Estimates from a network trained on simulations for possibly hypothetical materials (not simulated directly)

[ML-BEEF-vdW, on RPBE's structures] hexagonal ScSiB (No. 187), (0001) surface plane: energy of adsorption E_ad of nitrogen at the BEEF-vdW level = -1.78 eV
[an ML model of the study of adsorption in HSE06 (starting from r²SCAN's structures)] tetragonal Ta-W-Ru compound Ta2W2Ru (No. 139), (112) surface plane: HSE06 adsorption energy of H2O = -0.92 eV
[an ML model of the study of adsorption in HSE06+D4 (starting from r²SCAN's structures)] cubic Hf3Ge2C (No. 213), (110) surface plane: energy change on nitrogen adsorption using the HSE06 hybrid functional with Grimme's D4 dispersion = -1.87 eV
[ML-RPBE] trigonal copper niobium sulfide Cu2Nb3S6 (No. 156), (01-13) surface plane: RPBE adsorption energy of O = -0.35 eV
[ML-r2SCAN] rhombohedral W-Pd compound W3Pd2 (No. 166), (10-17) surface plane: r2SCAN E_ad(NH3) = -1.12 eV
[ML-r2SCAN] cubic Au2Pd9BiCoTi2 (No. 215), (210) surface plane: r²SCAN adsorption energy of N = -0.37 eV
[ML-r2SCAN] orthorhombic Pd-Pt-Zn compound PdPtZn3 (No. 63), (010) surface plane: r2SCAN E_ad(H2O) = -0.47 eV
[ML-RPBE] monoclinic Y-Cu-Ni-Ag compound Y3Cu3NiAg (No. 6), (101) surface plane: RPBE adsorption energy of O = -2.24 eV
[ML-RPBE] triclinic barium bismuth sulfide Ba14Bi7S18 (No. 2), (110) surface plane: RPBE adsorption energy of H = -0.16 eV
[ML-RPBE] Sr2Mg3In2 (C2/m), (31-1) surface: RPBE adsorption energy of H = -0.33 eV
[an ML model of the study of adsorption in HSE06 (starting from r²SCAN+rVV10's structures)] cubic Rh-Be-Al compound RhBe2Al (No. 225), (111) surface plane: HSE06 adsorption energy of O = -1.51 eV
[an ML model of the study of adsorption in HSE06 (starting from r²SCAN's structures)] rhombohedral Ti4N3P (No. 166), (01-18) surface plane: HSE06 adsorption energy of O = -0.82 eV
[ML-RPBE] orthorhombic Hf-Cr-Sn compound HfCrSn2 (No. 63), (011) surface plane: adsorption energy of CO calculated with the RPBE functional = -1.52 eV
[ML-r2SCAN] tetragonal yttrium oxide Y3O7 (No. 136), (110) surface plane: r2SCAN E_ad(NH3) = -1.45 eV
[an ML model of the study of adsorption in HSE06+D4 (starting from r²SCAN's structures)] orthorhombic scandium selenide Sc3Se4 (No. 65), (010) surface plane: energy change on sulfur adsorption using the HSE06 hybrid functional with Grimme's D4 dispersion = -0.57 eV
[ML-RPBE] cubic Mg-Pd compound MgPd3 (No. 221), (111) surface plane: RPBE adsorption energy of N = 0.59 eV